Values estimated by a neural network for materials that may not exist.

[ML-r²SCAN+rVV10 with HSE06 band edges] WSi2N4 monolayer/Mo(111) interface (remark: this method failed a lab check): electron barrier = 0.3 eV